Machine-learning estimates for real and hypothetical materials

Crystal	Space group	Case	Theory	Remark	Result
Sc<sub>2</sub>SbSe<sub>2</sub>	I4/mmm, tetragonal	-	ML-r2SCAN	-	K<sub>0</sub> 67 GPa
LiLuTeS	R3m, rhombohedral	single Te ↔ S site swap, charge: 0	ML-r2SCAN+rVV10	-	formation energy of a pair of neighbouring anti-site defects -0.13 eV
Ta3Sn on Si(110)	-	-	ML-r2SCAN	-	interfacial energy 0.46 J m⁻²
Nb2SnTe6	C2/m	-	ML-r2SCAN+rVV10	-	ΔE<sub>f</sub> -0.39 eV atom⁻¹
Mg<sub>11</sub>In<sub>13</sub> intermetallic	Cmmm, orthorhombic	(2 0 1) face	ML-r2SCAN	-	workfunction 3.84 eV
Cu<sub>3</sub>Al(100) [Pmmn]/AlInP<sub>2</sub>(112) [P-4m2] [zincblende (110)] interface	-	-	ML-r2SCAN+rVV10	this method failed a lab check	work of separation per unit area 1.58 J m⁻²
C3H5Br3GeO2	C2/c	-	ML-r2SCAN+rVV10	-	valence-band hole effective mass 3.3 m_0
strontium nickel oxide (Sr<sub>3</sub>NiO<sub>4</sub>)	Pmn2<sub>1</sub>, orthorhombic	-	ML-r2SCAN+U+rVV10	-	ΔE<sub>f</sub> -2.48 eV atom⁻¹